Calculated results with some random noise added

approximate HSE06 gives a complex of one Ca atom in place of a host Hf atom and F at an interstitial site at nearest-neighbour separation in m-HfO2 (remark: Ca_Hf–F_i can rearrange into a lower defect; F_i can rearrange into a lower defect) a stabilization energy of the pair in Ca_Hf(-2) + F_i(-1) → Ca_Hf–F_i(-3) of 0.05 eV.
approximate r2SCAN gives the interstitial Si atom in the 0 charge state in La2O3 (hexagonal) a migration barrier (within the (0 0 1) plane) of 1.1 eV.
approximate r2SCAN predicts that B migration by the interstitial mechanism in GaAs (F-43m) (zinc-blende, charge -1) has a long-range migration barrier (in all three dimensions) of 1.39 eV.
approximate HSE06 predicts that the C-on-N substitution and Be occupying one B site on neighbouring sites in c-BN has a ε(-1/-2) referenced to the valence band edge of 2.42 eV.
approximate HSE06 predicts that F on O's site next to a vacancy of Sn in α-SnO (P4/nmm) has a Fermi-level-dependent binding energy at the valence band's top of 0.64 eV.
approximate HSE06 predicts that the Si-on-C substitution adjacent to Al at a site normally held by Si in 4H-SiC (remark: Al_Si–Si_C(+5) may not be converged) has a binding energy for Al_Si(0) + Si_C(+1) + 4 h⁺ → Al_Si–Si_C(+5) of 1.7 eV.
approximate HSE06 predicts that one O atom in an interstitial position next to a single Ta atom replacing Hf in HfZrO4 (Pc) (an ordered alloy) (remark: the host may rearrange around Ta_Hf–O_i(+3); the host may rearrange around O_i(+2)) has a binding energy of the +3 complex of -0.9 eV.
approximate HSE06 gives vacancy-mediated Hf diffusion in AlN (P63mc) (wurtzite, on Al's site, paired with a vacancy of Al, charge -2) a migration barrier (in all three dimensions) of 2.71 eV.
approximate r2SCAN gives the Ga interstitial with charge +3 in LiTaO3 (R3c) (rhombohedral) a long-range migration barrier (within the (0 0 1) plane) of 2.69 eV.
approximate HSE06 predicts that mobile interstitial Sn with charge 0 in fluorite CaF2 (remark: r2SCAN's barrier changed by -0.34 eV from the smaller supercell to the larger, so it may not be converged in the cell's size) has a migration barrier (in all three dimensions) of 1.22 eV.
approximate r2SCAN gives Ta on the Ge site paired with a Ge vacancy in the -3 charge state in rutile GeO2 a kinetic barrier to long-range diffusion (along [0 0 1]) of 3.87 eV.
approximate r2SCAN predicts that the Na interstitial carrying total charge +1 in garnet Y3Al5O12 has a hopping barrier for long-range diffusion (along [1 -1 1]) of 0.41 eV.
approximate HSE06 predicts that the V_Si-Li_i pair in diamond cubic Si (Fd-3m) has an energy gain upon v_Si(0) + Li_i(+1) → v_Si–Li_i(+1) of 0.67 eV.
approximate HSE06 gives F on O's site next to interstitial H in orthorhombic Si2N2O (remark: the host may rearrange around F_O–H_i(0)) a location of ε(0/-2) above the valence band edge of 5.9 eV.
approximate HSE06 predicts that Al on Si's site next to Ti on Hf's site in HfSiO4 (I41/amd) has a charge transition level (+1/0) below the conduction band minimum of 6.82 eV.
approximate HSE06 gives Ag on Cd's site next to interstitial H in zinc-blende CdTe a binding energy for E_F pinned at the conduction band's bottom of 0.47 eV.